compound & theory & interface energy E_int [J/m²] \\
\hline
HfB2 on BP(110) & ML-DFT (r2SCAN) & 2.64 \\
Mo₂N–Ga₂AsP(110) interface & ML-DFT (r2SCAN) & 1.27 \\
Ti2In5 on SiGe(001) & ML-DFT (r2SCAN) & 0.81 \\
Hf5Sn3 on Ge(110) & ML-DFT (r2SCAN) & 0.08 \\
NiSb on Si(110), with segregated Ba & ML-DFT (r2SCAN) & 0.43 \\
Ta–CdTe(001) interface & ML-DFT (r2SCAN) & 0.72 \\
Ta–CdSe(0001̄) interface & ML-DFT (r2SCAN) & 0.08 \\
Hf₃Rh₅–SiGe(110) interface & ML-DFT (r2SCAN) & 0.33 \\
TiNi on 6H-SiC(000-1) & ML-DFT (r2SCAN) & 1.12 \\
RhSn–ZnS(110) interface & ML-DFT (r2SCAN) & 1.20 \\
RhSi–InGaAs₂(001) interface & ML-DFT (r2SCAN) & 1.26 \\
TiB–In₂AsP(001) interface & ML-DFT (r2SCAN) & 0.80 \\
Lu₅Si₃–diamond(100) interface & ML-DFT (r2SCAN) & 3.60 \\
Pd₃P–4H-SiC(0001̄) interface & ML-DFT (r2SCAN) & 1.10 \\
PdGa₅–Si(110) interface & ML-DFT (r2SCAN) & 0.61 \\
YIn3 on InAlP2(110) & ML-DFT (r2SCAN) & 0.30 \\
AuCu on diamond(001) & ML-DFT (r2SCAN) & 4.56 \\
Tb–AlP(110) interface & ML-DFT (r2SCAN) & -1.97 \\
TiN on Ge(111) & ML-DFT (r2SCAN) & 1.80 \\
LaGa₂–c-BN(001) interface & ML-DFT (r2SCAN) & 3.66 \\
TiAl3 on InAs(110) & ML-DFT (r2SCAN) & 0.99 \\
Rh–ZnO(101̄0) interface & ML-DFT (r2SCAN) & 2.13 \\
MoIr3 on 4H-SiC(0001) & ML-DFT (r2SCAN) & 0.74 \\
HfGe₂–CdTe(110) interface & ML-DFT (r2SCAN) & 0.57 \\